Estimated by a model fitted to DFT

LuMg(100) [Pm-3m]/SrZn2As2(10-11) [P-3m1] stack / ML-predicted r²SCAN+rVV10 (remark: this method failed a lab check: work of separation) / work of separation: 1.94 J/m²
P-6m2 WC(10-11) on P63/mcm Sc5Si3(10-10) / ML-predicted r²SCAN+rVV10 / work of separation: 4.21 J/m²
Zr5Te4(100) [I4/m]/Be(0001) [P6_3/mmc] stack / ML-predicted r²SCAN+rVV10 / work of separation: 0.72 J/m²
MgAu(100) [Pm-3m]/PtAl(100) [P2_13] stack / ML-predicted r²SCAN+rVV10 / work of separation: 2.4 J/m²
Li(110) on top of ZrSi(111) / ML-predicted r²SCAN+rVV10 (remark: this method has passed no lab check, and failed one on pairs that react) / work of separation: 1.89 J/m²
LaMg3(111) [Fm-3m]/HfTe2(0001) [P-3m1] stack / ML-predicted r²SCAN+rVV10 / work of separation: 1.23 J/m²
Pmc21 AlGaN2(110) [wurtzite (10-10)] on Immm LiC(101) / ML-predicted r²SCAN+rVV10 / work of separation: 1.12 J/m²
CuAl2(101) [I4/mcm]/Sb2Te(0001) [P-3m1] stack / ML-predicted r²SCAN+rVV10 / work of separation: 0.85 J/m²